crystal  symmetry  method  effective hole mass [m₀]
LaNiTeO6  No. 1  ML-r2SCAN  5.8